Machine-learning estimates, not calculations

GaInO4Zn (space group P2/m), silicon-oxygen pair (SiIn–OIn), an ordered alloy | ML-HSE06 hybrid DFT | binding energy (positive if they attract) (Fermi level at mid-gap) 0.47 eV
α-Ge, tellurium-aluminum pair (TeGe–AlGe) | estimated HSE06 hybrid DFT | binding energy (positive if they attract) (Fermi level at the conduction band's bottom) 0.84 eV
zincblende Si0.5Ge0.5 (space group F-43m), manganese-selenium pair (Mn_i–Se_Ge), an ordered alloy | surrogate HSE06 hybrid DFT | binding energy (positive if they attract) (Fermi level at mid-gap) 0.45 eV
antiferrodistortive O3SrTi, vacancy-gallium pair (VTi–GaTi) | surrogate HSE06 hybrid DFT | binding energy (positive if they attract) (Fermi level at the conduction band's bottom) -0.23 eV